CuMnPO4 (space group Cmcm) was studied in ML-r2SCAN+U, where its saturation magnetization equals 0.00 T. Fe5CrO8 (space group C2/m) was studied in ML-r²SCAN, where its saturation magnetization equals 0.45 T.